crystal & method & remark & Φ$_{Bn}$ [eV] \\
\hline
TaPd$_2$ contact on 6H-SiC(000$\bar{1}$) & ML-r2SCAN with HSE06 band edges & this method failed a lab check & 1.06 \\
Ni$_5$Ga$_3$ contact on 6H-SiC(0001) & ML-r2SCAN with HSE06 band edges & this method failed a lab check & 1.12 \\
TaNi2Ga on c-BN(001) & ML-r2SCAN with HSE06 band edges & this method failed a lab check & 3.07 \\
Ru2Si on β-Ga2O3(100) & ML-r2SCAN with HSE06 band edges & this method failed a lab check & 0.42 \\